Surrogate-model predictions

[surrogate r²SCAN+rVV10] cubic Cs2TeBr6(100)/rhombohedral NaTlO2(10-14) interface: work of separation = 0.2 J/m²